WC(10-10)/Na2Te(110) contact
functional: ML-r2SCAN+rVV10 with HSE06 band edges
remark: this method failed a lab check
Φ_Bn: 0.90 eV

Fm-3m TbAs(100) on Pmc21 InGaN2(010) [wurtzite (10-10)]
functional: ML-r2SCAN+rVV10 with HSE06 band edges
remark: this method failed a lab check; 4f levels left out
Φ_Bn: 0.13 eV